Machine-learning estimates, not calculations

β-Ga₂O₃, vacancy-mediated Ta diffusion on the Ga sublattice, q = -3 by ML-predicted hybrid DFT (HSE06) → migration barrier 2.54 eV
alpha-Al2O3 (R-3c), Fe on Al's site next to Zr on Al's site by ML-predicted hybrid DFT (HSE06) → binding energy for Fe_{Al}• + Zr_{Al}• → (Fe_{Al}–Zr_{Al})•• (> 0 is attractive) -0.17 eV
CuAu-type In₀.₅Ga₀.₅As, complex of Ca substituting for In and Sn substituting for Ga, compositionally ordered alloy by ML-predicted hybrid DFT (HSE06) → binding energy for Fermi energy at the conduction band edge (> 0 is attractive) 0.23 eV
ordered Hf₀.₅Zr₀.₅O₂ (#7), complex of La substituting for Zr and Si substituting for Zr, compositionally ordered alloy by ML-hybrid DFT (HSE06) (remark: shallow levels aren't counted) → E(-/0) - E_VBM 1.1 eV